Surrogate-model predictions

When Li at an interstitial site next to W replacing Hf in baddeleyite-type hafnium oxide is calculated with ML-estimated HSE (remark: shallow levels aren't counted), the (3+/2+) CTL below the CBM is 3.06 eV. When N on O's site next to Ni on Y's site in cubic Y2O3 (space group Ia-3) is calculated with estimated HSE (remark: shallow levels aren't counted), the (3+/2+) CTL below the CBM is 4.35 eV. When N replacing O next to Mg replacing Si in hafnium silicate (space group I41/amd) is calculated with ML-HSE (remark: shallow levels aren't counted), the (4+/3+) CTL below the CBM is 6.22 eV. When a N antisite on the Ga site next to Mn replacing Ga in gallium nitride is calculated with estimated HSE (remark: shallow levels aren't counted), the (−/2−) CTL below the CBM is 0.17 eV. We ran ML-estimated HSE on C at an interstitial site next to S replacing O in α-quartz germanium dioxide (remark: shallow levels aren't counted) and found that its (0/2−) CTL below the CBM is 0.49 eV. We ran surrogate HSE on a Se antisite on the W site next to Ba replacing W in 2H-tungsten diselenide (space group P63/mmc) (remark: shallow levels aren't counted) and found that its (0/−) CTL below the CBM is 0.81 eV. When a Si self-interstitial next to Na at an interstitial site in beta-silicon nitride is calculated with estimated HSE (remark: shallow levels aren't counted), the (+/−) CTL below the CBM is 2.21 eV. We ran ML-predicted HSE on Li replacing Zr next to Ga replacing Hf in HZO (space group Pc) (ordered alloy phase) (remark: shallow levels aren't counted) and found that its (2−/4−) CTL below the CBM is 3.62 eV. When Co at an interstitial site next to Al replacing Zr in zircon-type ZrSiO4 is calculated with ML-predicted HSE (remark: shallow levels aren't counted), the (+/0) CTL below the CBM is 2.85 eV. We ran ML-HSE on Sc replacing Sn next to F replacing O in rutile tin dioxide (remark: shallow levels aren't counted) and found that its (2+/+) CTL below the CBM is 2.78 eV. We ran ML-estimated HSE on La on Ga's site next to Zn on Ga's site in zinc-blende GaAs (space group F-43m) (remark: shallow levels aren't counted) and found that its (0/−) CTL below the CBM is 1.25 eV. When the Si vacancy next to Se replacing O in alpha-quartz silica is calculated with ML-predicted HSE (remark: shallow levels aren't counted), the (0/−) CTL below the CBM is 2.63 eV.